Machine-learning estimates, not calculations

{"formula": "β-W(111)/trigonal Zr5Te6(10-10) interface", "xc": "ML-predicted r2SCAN+rVV10", "work of separation [J/m²]": 3.13}